Values estimated by a neural network for materials that may not exist (not first-principles results).

formula	space group	case	theory	RPBE ΔE$_{ads}$(*H) [eV]
V$_6$SiGa	Pm-3	(110) slab	ML-RPBE	-0.89